Estimated by a model fitted to DFT

| formula | system | theory | remark | energy of the -1/-2 transition below the conduction band bottom [eV] |
|---|---|---|---|---|
| bulk 2H-MoS2 | Ti on the Mo sublattice paired with Ti at a site normally held by Mo at nearest-neighbour distance | ML-estimated HSE06 | shallow levels aren't counted | 0.93 |